Values estimated by a neural network for real and hypothetical materials (not simulated directly)

According to ML-r2SCAN+U, Co2PdF6 in P-31m (300 K) has a κ_lat without phonon-isotope scattering of 8.3 W/(m K).
According to ML-r2SCAN meta-GGA, the (110) surface of Ca5Hg4V6O24 in C2 has a surface energy γ of 0.59 J m-2.